Properties predicted by machine learning for materials that may not exist

ML-r²SCAN+D3 predicts that amorphous Ge14As7S79 (remark: a learned potential made the glass) has a formation energy E_f of -0.1 eV/atom.
ML-r2SCAN predicts that amorphous Si42Ta36Ti22 oxide (remark: a learned potential made the glass) has a formation energy E_f of -2.9 eV/atom.